Surrogate-model predictions

| Formula | Space group | System | Theory | Remark | Result |
|---|---|---|---|---|---|
| wurtzite ZnO | P63mc | interstitial N next to interstitial Zn | ML-predicted DFT-HSE06 | shallow levels aren't counted | transition level above valence band (+2/+1) 0.39 eV |
| 4H-silicon carbide | - | Co–F defect pair (Co_Si–F_i) | estimated DFT-HSE06 | shallow levels aren't counted | transition level above valence band (+2/+1) 0.15 eV |
| beta-Ga2O3 | C2/m | Zn on Ga's site next to interstitial O | surrogate DFT-HSE06 | shallow levels aren't counted | transition level above valence band (-1/-3) 3.7 eV |
| zinc-blende gallium antimonide | F-43m, no. 216 | F–C defect pair (F_Sb–C_i) | ML-DFT-HSE06 | shallow levels aren't counted | transition level above valence band (+2/0) 0.05 eV |
| molybdenite (molybdenum disulphide) | P63/mmc, no. 194 | F–Mg defect pair (FS–MgMo) | estimated DFT-HSE06 | shallow levels aren't counted | transition level above valence band (0/-1) 0.21 eV |
| m-hafnia | - | Nb–Nb defect pair (NbHf–NbHf) | ML-DFT-HSE06 | shallow levels aren't counted | transition level above valence band (+2/+1) 3.51 eV |
| hafnium orthosilicate (HfSiO4) | I41/amd, no. 141 | Zn–K defect pair (Zn_Si–K_i) | surrogate DFT-HSE06 | shallow levels aren't counted | transition level above valence band (0/-1) 1.34 eV |
| wurtzite gallium(III) nitride | P63mc, no. 186 | As–Fe defect pair (As_Ga–Fe_i) | ML-predicted DFT-HSE06 | shallow levels aren't counted | transition level above valence band (+1/0) 2.66 eV |
| CuAu-I ordered GaInAs2 | - | Ti–vacancy defect pair (TiGa–VIn), ordered arrangement of the alloy atoms | estimated DFT-HSE06 | shallow levels aren't counted | transition level above valence band (0/-1) 0.2 eV |
| rhombohedral LAO | R-3c, no. 167 | Mg–Co defect pair (Mg_Al–Co_i) | ML-estimated DFT-HSE06 | shallow levels aren't counted | transition level above valence band (-1/-2) 5.23 eV |
| rutile germania | P42/mnm, no. 136 | C–W defect pair (CO–WGe) | ML-DFT-HSE06 | shallow levels aren't counted | transition level above valence band (+1/0) 2.12 eV |
| 2H-tungsten diselenide | - | In–La defect pair (InW–LaW) | estimated DFT-HSE06 | shallow levels aren't counted | transition level above valence band (-2/-3) 1.22 eV |
| MgO | Fm-3m | Sn on Mg's site next to Y on Mg's site | ML-predicted DFT-HSE06 | shallow levels aren't counted | transition level above valence band (+3/+1) 4.02 eV |
| α-Al2O3 | R-3c | Fe on Al's site next to interstitial Co | ML-estimated DFT-HSE06 | shallow levels aren't counted | transition level above valence band (-1/-2) 7.43 eV |
| cubic aluminum arsenide | - | Sr–Cl defect pair (Sr_Al–Cl_i) | ML-estimated DFT-HSE06 | shallow levels aren't counted | transition level above valence band (+2/+1) 0.04 eV |
| h-boron nitride | P63/mmc, no. 194 | Ge–Li defect pair (GeB–LiB) | surrogate DFT-HSE06 | shallow levels aren't counted | transition level above valence band (0/-1) 1.86 eV |